Neural-network predictions for materials that may not exist.

Crystal; Theory; Remark; Work of separation [J/m²]
R3̄m CdCl₂(0001)/P3̄1m SrSb₂O₆(112̄0) stack; ML-r2SCAN+rVV10; this method failed a lab check; 0.25
P42/mnm MgF2(101) on Fdd2 Sr3P4(010); ML-r2SCAN+rVV10; this method failed a lab check; 0.65
Cmcm TiSi2(010) on Pnma CaSc2O4(101); ML-r2SCAN+rVV10; this method failed a lab check; 1.59
P2₁2₁2 Pd₇Se₄(100)/Fm3̄m HoS(100) stack; ML-r2SCAN+rVV10; this method failed a lab check; 2.37
Fm-3m ScS(100) on Fm-3m HfC(100); ML-r2SCAN+rVV10; this method failed a lab check; 1.30
Pm3̄m LaPd₃(110)/F4̄3m AlSb(111)B stack; ML-r2SCAN+rVV10; this method failed a lab check; 2.65
R3m Ga₃PO₇(112̄0)/Pmc2₁ AlGaN₂(010) [wurtzite (10-10)] stack; ML-r2SCAN+rVV10; this method failed a lab check; 2.20
Fm3̄m Li₂O(111)/P4₁2₁2 SiO₂(001) stack; ML-r2SCAN+rVV10; this method failed a lab check; 2.09